Formula  Theory  Remark  Result
amorphous Si₃As₁₂Sb₁₁Se₈S₆₆ (at.%)  ML-r²SCAN+D3  a learned potential made the glass  formation energy per atom (ΔE_f) -0.08 eV/atom
Hf-ended orthorhombic perovskite-type SrHfO₃(101) covered by La(111)  ML-r²SCAN+rVV10 with HSE06 band edges  -  Schottky barrier to the conduction band 1.21 eV